Formula  Method  Remark  Effective work function (EWF) [eV]
largely disordered IrLu–ZrO2 interface, with 2 interfacial O atoms per nm²  ML-r2SCAN meta-GGA  a learned potential made the glass; this method failed a lab check  3.54
crystalline W3Nb–ZrO2 interface  ML-r2SCAN meta-GGA  a learned potential made the glass; this method failed a lab check  3.90
PtIr–Al2O3 interface  ML-r2SCAN meta-GGA  a learned potential made the glass; this method failed a lab check  5.23
crystalline ScZrN2–ZrO2 interface  ML-r2SCAN meta-GGA  a learned potential made the glass; this method failed a lab check  3.48